Output of a DFT surrogate (not calculations):

At the ML model of a dielectric-dependent hybrid + SOC level, the β-Ga2O3/β-(Al0.125Ga0.875)2O3 interface, (010) orientation, at the in-plane lattice constant of β-Al0.25In0.25Ga1.5O3 (remark: this method failed a lab check) shows a conduction band offset (β-Al0.25Ga1.75O3 relative to β-Ga2O3) of 0.23 eV.

According to ML-r²SCAN, neutral V(Ge) in Pt2CuGe (space group No. 69) (Ge-rich) has a formation energy E_f of 0.89 eV.

At the ML-r²SCAN level, the interface between Sc3CoC4 and InAlP2(110) shows a specific interface energy γi of -0.09 J m⁻².

According to ML-r2SCAN+U, K2MnBAsO6 (space group No. 4) (at 300 K) has a lattice thermal conductivity κ_pure of isotopically pure material of 0.96 W/(m K).

At the ML-HSE06 level, LiBaNaGeS4 (space group No. 82) shows an estimated Eg of 3.55 eV.

According to ML-r²SCAN, a-Si0.58Sc0.42O1.79 (remark: a learned potential made the glass) has a formation energy E_f of -3.20 eV atom⁻¹.

At the ML-r2SCAN+rVV10 with HSE06 band edges level, a CuZn(110)/AlF3(10−10) stack shows a Schottky barrier Φn of 2.45 eV.

At the ML-r2SCAN+rVV10 level, single-layer PtTe2 on an Os(10-10) electrode shows a Wad (unrelaxed) of 2.29 J m⁻².